Neural-network predictions for possibly hypothetical materials (not first-principles results):

Within ML-r2SCAN meta-GGA, the Nb-Ir-Pt-Zr compound NbIrPtZr (I$\bar{4}$m2, tetragonal) is found to have a bandwidth of hyperbolic dispersion of 0.000 eV.

Within ML-r2SCAN meta-GGA, the Sr-Au-Y compound SrAu$_2$Y$_9$ (I4$_1$/amd, tetragonal) is found to have a bandwidth of hyperbolic dispersion of 0.000 eV.

La3Y3AlInPt16 (Cmmm) was studied in ML-r2SCAN meta-GGA, where its bandwidth of hyperbolic dispersion equals 0.000 eV.

the La-Ni-In compound LaNi$_2$In$_2$ (P4/nmm, tetragonal) was studied in ML-r2SCAN meta-GGA, where its bandwidth of hyperbolic dispersion equals 0.000 eV.

ErHf$_2$Ni$_4$Ge$_2$Si$_2$ (Immm, orthorhombic) was studied in ML-r2SCAN meta-GGA, where its bandwidth of hyperbolic dispersion equals 0.000 eV.

Ca2Al9Cu6Au4 (P63/mmc) was studied in ML-r2SCAN meta-GGA, where its bandwidth of hyperbolic dispersion equals 0.000 eV.

Ba$_{12}$Ca$_4$MnFe$_3$Si$_4$ (I4$_1$/amd, tetragonal) was studied in ML-r2SCAN meta-GGA, where its bandwidth of hyperbolic dispersion equals 0.000 eV.

Within ML-r2SCAN meta-GGA, lanthanum gallium silicide (La$_3$Ga$_2$Si$_4$) (C2/m, monoclinic) is found to have a bandwidth of hyperbolic dispersion of 0.000 eV.

the Ni-Cu-Mg compound NiCuMg$_2$ (R$\bar{3}$m, rhombohedral) was studied in ML-r2SCAN meta-GGA, where its bandwidth of hyperbolic dispersion equals 0.000 eV.

scandium tin oxide (ScSnO$_2$) (R$\bar{3}$m, rhombohedral) was studied in ML-r2SCAN meta-GGA, where its bandwidth of hyperbolic dispersion equals 1.420 eV.

Within ML-r2SCAN meta-GGA, La$_3$Ga$_2$Si$_3$BiRh$_3$ (P2$_1$/m, monoclinic) is found to have a bandwidth of hyperbolic dispersion of 0.000 eV.

Zr2VBi (I4/mcm) was studied in ML-r2SCAN meta-GGA, where its bandwidth of hyperbolic dispersion equals 0.000 eV.

NaFeO3 (R-3c) was studied in ML-r2SCAN meta-GGA, where its bandwidth of hyperbolic dispersion equals 0.000 eV.

Within ML-r2SCAN meta-GGA, the Zn-Ag compound Zn$_7$Ag (I4/mmm, tetragonal) is found to have a bandwidth of hyperbolic dispersion of 0.000 eV.

Ni$_3$As$_8$Pd$_4$Pt (I4/mcm, tetragonal) was studied in ML-r2SCAN meta-GGA, where its bandwidth of hyperbolic dispersion equals 0.000 eV.

Ca2Pt3Zn5 (Ibam) was studied in ML-r2SCAN meta-GGA, where its bandwidth of hyperbolic dispersion equals 0.000 eV.

bismuth scandium platinum oxide (BiSc$_2$PtO$_8$) (Cmmm, orthorhombic) was studied in ML-r2SCAN meta-GGA, where its bandwidth of hyperbolic dispersion equals 0.115 eV.

the Zr-Fe-Mn compound ZrFe$_4$Mn$_5$ (P4/mmm, tetragonal) was studied in ML-r2SCAN meta-GGA, where its bandwidth of hyperbolic dispersion equals 0.000 eV.

Within ML-r2SCAN meta-GGA, TlAg4Al2 (I4/mmm) is found to have a bandwidth of hyperbolic dispersion of 0.000 eV.

ScBi2Al (Cmcm) was studied in ML-r2SCAN meta-GGA, where its bandwidth of hyperbolic dispersion equals 0.001 eV.

the Ti-Ni-Ru compound Ti$_5$NiRu$_6$ (Immm, orthorhombic) was studied in ML-r2SCAN meta-GGA, where its bandwidth of hyperbolic dispersion equals 0.000 eV.

Within ML-r2SCAN meta-GGA, the Pd-Cu-Pt compound Pd$_2$CuPt$_6$ (P$\bar{6}$, hexagonal) is found to have a bandwidth of hyperbolic dispersion of 0.000 eV.

Within ML-r2SCAN meta-GGA, niobium manganese phosphide (Nb$_2$Mn$_3$P$_2$) (C2/m, monoclinic) is found to have a bandwidth of hyperbolic dispersion of 0.000 eV.

the In-Sn-Bi compound In$_4$SnBi (Pmma, orthorhombic) was studied in ML-r2SCAN meta-GGA, where its bandwidth of hyperbolic dispersion equals 0.000 eV.